Learned estimates of DFT results for known or invented materials:

When ZnSb$_{4}$O$_{9}$ (space group P2/c) is calculated with ML-DFT (r2SCAN), the direction-averaged coefficient of linear thermal expansion (CLTE) at 300 K is 5 10⁻⁶/K.

When Sr$_{6}$Nb$_{14}$ZnGa$_{9}$ (space group C2/c) is calculated with ML-r²SCAN, quasi-harmonic to first order, the r2SCAN-calculated average linear thermal expansivity at T = 300 K is 9 10⁻⁶/K.

When Zr$_{5}$Ta$_{5}$Cu$_{6}$ (space group P-6m2) is calculated with ML-DFT (r2SCAN), the direction-averaged coefficient of linear thermal expansion (CLTE) at 300 K is 8 10⁻⁶/K.

When Ca$_{3}$Al$_{2}$N$_{4}$ (space group Pnna) is calculated with ML-DFT (r2SCAN), the direction-averaged coefficient of linear thermal expansion (CLTE) at 300 K is 9 10⁻⁶/K.